Surrogate-model predictions

Task: estimate the ML-r2SCAN result for migration of the Ag interstitial in cuprite cuprous oxide (q = +1).
Answer: migration barrier 0.33 eV